Surrogate-model predictions

ML-HSE06 gives a complex of Mg at a Sn site and W in place of one Sn atom in rutile SnO2 (P42/mnm) a neutral-state association energy of 5.04 eV.
surrogate HSE06 gives a nearest-neighbor pair of Zr substituting for Y and C substituting for Y in bixbyite Y2O3 a binding energy (attraction positive) for C_Y(-4) + Zr_Y(0) → C_Y–Zr_Y(-4) of 1.58 eV.